Surrogate-model predictions for possibly hypothetical materials (not calculations)

[ML-r2SCAN+rVV10 with HSE06 band edges] Ca6Sb2AsP (P21/c), Li on Ca's site (remark: further charges may be stable): acceptor ionization energy (0/-) = 0.3 eV
[ML-HSE06] monoclinic CuZn(OH)3Cl (P21/m, #11): electronic contribution to the dielectric constant = 3.0
[ML-r2SCAN+rVV10] amorphous Si35H34N27C4 at 2.725 g/cm³ (remark: a learned potential made the glass): Young's modulus E = 187 GPa
[ML-r2SCAN+U] triclinic lithium cobalt oxide (Li4Co5O10) (P-1, #2): CBM effective mass = 9 m_e